Properties predicted by machine learning for possibly hypothetical materials

A Ga dopant on a Mg site in SrMg3TiN4 [I41/a] was studied in ML-HSE06 (remark: further charges may be stable), where its acceptor ionization energy (1-/0) equals 3.28 eV. A Li dopant on a Mg site in magnesium tin nitride [I-42d] was studied in ML-r2SCAN with HSE06 band edges (remark: further charges may be stable), where its acceptor ionization energy (1-/0) equals 0.78 eV. Within ML-r2SCAN with HSE06 band edges, a N dopant on an O site in Li2ScIO6 [R3] (remark: further charges may be stable) is found to have an acceptor ionization energy (1-/0) of 2.76 eV. A vacancy on the Ge sublattice in SnGe3Se4 [Pmn21] was studied in ML-HSE06 (remark: further charges may be stable), where its acceptor ionization energy (1-/0) equals 0.00 eV. Within ML-HSE06, a Br dopant on an O site in double perovskite Ba2CaTeO6 (remark: further charges may be stable) is found to have an acceptor ionization energy (1-/0) of 3.85 eV. La on the O site in La2HfO4 [Pnma] was studied in ML-r2SCAN with HSE06 band edges (remark: further charges may be stable), where its acceptor ionization energy (1-/0) equals 0.75 eV. Within ML-r2SCAN with HSE06 band edges, Ba on Ac's site in BaSr4Ac2O8 [I4/mmm] (remark: further charges may be stable) is found to have an acceptor ionization energy (1-/0) of 0.70 eV. A K dopant on a Ba site in Ba2ZrO4 [I4/mmm] was studied in ML-DD-RSH-CAM (remark: further charges may be stable), where its acceptor ionization energy (1-/0) equals 1.74 eV.